These calculated values have been blurred a little, so none is exact.

With the approximate r2SCAN+rVV10 with HSE06 band edges functional, the valence band step from AlF3 to InSb for the cubic InSb (110)/rhombohedral AlF3 (01-12) interface works out to about 7.88 eV.
The short answer is that the approximate r²SCAN E(d = 4.33 Å) − E(nearest pair) for q = +2 (lowest found) for a Hf_Al-F_O pair in α-Al2O3 is -0.1 eV.
When the γ-Ca2GeO4 (100)/trigonal SrMg2As2 (10-11) interface is treated with approximate r2SCAN+rVV10 with HSE06 band edges, the conduction band step from SrMg2As2 to Ca2GeO4 is 0.36 eV.
For the conduction band step from P to SrSnO3 of the orthorhombic SrSnO3 (001)/orthorhombic P (010) interface, approximate r2SCAN+rVV10 with HSE06 band edges yields 0.11 eV.
The approximate r²SCAN number for the E(2+/+) - E_VBM of Ge on Si's site next to interstitial O in α-quartz SiO2 (P3221) is 0.22 eV.
Approximate HSE06 interface segregation energy with respect to a bulk-like site in Si0.5Ge0.5 for the Si0.5Ge0.5/Si(001) heterostructure with an interfacial Ge or Si atom replaced by Ga (1.69 × 10¹⁴ atoms per square centimeter) (remark: the alloy is an ordered stand-in): 0.05 eV.
